Machine-learning estimates, not calculations

ML-r²SCAN+rVV10 gives Na₂O(110) (Fm-3m) with a TmTl(110) (Pm-3m) overlayer (remark: this method failed a lab check: work of separation) a work of separation of 1.9 J/m².
ML-r²SCAN+rVV10 gives BaHBr(001) (P4/nmm) with a HgCdTe₂(001) (P-4m2) [zincblende (100)] overlayer a work of separation of 0.4 J/m².
ML-r²SCAN+rVV10 gives NbN(100) (Fm-3m) with a Ni₃C(10-14) (R-3c) overlayer a work of separation of 3.1 J/m².
ML-r²SCAN+rVV10 predicts that CaMg₂N₂(10-11) (P-3m1) with a Li₂Te(110) (Fm-3m) overlayer has a work of separation of 0.5 J/m².
ML-r²SCAN+rVV10 predicts that Ca₄Bi₂O(001) (I4/mmm) with a V₃Si(111) (Pm-3n) overlayer (remark: this method failed a lab check: work of separation) has a work of separation of 1.4 J/m².
ML-r²SCAN+rVV10 predicts that Nb₃Si₂(100) (P4/mbm) with a FeNi₃(110) (Pm-3m) overlayer has a work of separation of 5 J/m².
ML-r²SCAN+rVV10 predicts that Ba₂OTe(001) (P4/nmm) with a Sc₄C₃(100) (I-43d) overlayer has a work of separation of 0.8 J/m².
ML-r²SCAN+rVV10 gives Pm-3m LiTl(100) on Cmc21 SrBi2Ta2O9(100) (remark: this method failed a lab check: work of separation) a work of separation of 1.7 J/m².
ML-r²SCAN+rVV10 gives MgI₂(0001) (P-3m1) with a W(111) (Pm-3n) overlayer (remark: this method failed a lab check: work of separation) a work of separation of 0.8 J/m².
ML-r²SCAN+rVV10 gives AlP(110) (F-43m) with a LaCrO₃(001) (Pnma) overlayer a work of separation of 2.2 J/m².
ML-r²SCAN+rVV10 gives P6322 Ni3N(0001) on I4/mmm Y2BiO2(001) a work of separation of 3.6 J/m².
ML-r²SCAN+rVV10 predicts that P4/mbm Nb3Si2(110) on P63/mmc Be(0001) has a work of separation of 3.7 J/m².
ML-r²SCAN+rVV10 gives Ba₃SnO(110) (Pm-3m) with a Ta₂C(01-11) (P-3m1) overlayer a work of separation of 1.4 J/m².
ML-r²SCAN+rVV10 gives SiSe₂(010) (Ibam) with a KNdS₂(10-14) (R-3m) overlayer a work of separation of 0.3 J/m².
ML-r²SCAN+rVV10 predicts that TlErS₂(0001) (R-3m) with a Mo₃Ga(111) (Pm-3n) overlayer (remark: this method failed a lab check: work of separation) has a work of separation of 1.5 J/m².
ML-r²SCAN+rVV10 predicts that a film of TiAl(101) on rock salt-structured ZrC(001) (remark: this method has passed no lab check, and failed one on pairs that react) has a work of separation of 2.5 J/m².
ML-r²SCAN+rVV10 predicts that La₂GeI₂(0001) (R-3m) with a Bi₂SiO₅(100) (Cmc2₁) overlayer has a work of separation of 0.2 J/m².
ML-r²SCAN+rVV10 predicts that CoPt(001) (P4/mmm) with a ScB₂(0001) (P6/mmm) overlayer has a work of separation of 5.8 J/m².